a-Te-Co (42 at.% Co, balance Te)
functional: ML-r2SCAN meta-GGA
remark: a learned potential made the glass
static dielectric constant: 21.4

hexagonal Cu (space group No. 194), dilute-limit Au incorporation
functional: ML-r2SCAN meta-GGA
heat of solution with respect to the pure elemental solute: 0.08 eV